Estimates, from a fitted model

# ML-estimated compression modulus [GPa]; ML-estimated Debye temperature Θ_D [kelvin]
Ir<sub>4</sub>CeSb<sub>12</sub>, 110 255
HVSi<sub>2</sub>O<sub>6</sub> [C2/c, No. 15], 100 575
Nb1.95Ta0.05Si20.2, 120 579
CoAl<sub>2</sub>S<sub>4</sub>, 67 391
Mg<sub>0.08</sub>Al<sub>1.99</sub>Zn<sub>0.74</sub>Fe<sub>0.162</sub>Sb<sub>0.018</sub>O<sub>4</sub> [Fd-3m, No. 227], 210 751
Pb<sub>3</sub>Ta<sub>2</sub>MgO<sub>9</sub>, 110 327
Te4Ge5S, 37 211
MoC, 350 756
Co<sub>3</sub>Sc<sub>0.43</sub>Hf<sub>0.57</sub> [Pm-3m, No. 221], 160 336
K4TiF8 [Pnma, no. 62], 29 298
Ga<sub>4</sub>NdP<sub>3</sub>, 78 341
CaSiO4, 100 543
Al<sub>2</sub>CdZn<sub>4</sub>Te<sub>8</sub>, 40 201
Rh<sub>3</sub>C<sub>2</sub>O<sub>10</sub>, 100 404
VN2, 290 855
ZrI, 40 194
V4SbS8, 63 338
Cd<sub>0.89</sub>Mg<sub>0.11</sub>O, 130 324
LiTe4AlAs, 20 164
Cl<sub>2</sub>O<sub>4</sub>, 10 190
TeO<sub>1.2</sub>S<sub>0.8</sub>, 25 203
Ir<sub>2</sub>Zr<sub>4</sub>C, 190 278
Ba0.75Cu0.25GeO3, 75 352
Ce<sub>2</sub>Co<sub>2</sub>O<sub>7</sub>, 180 446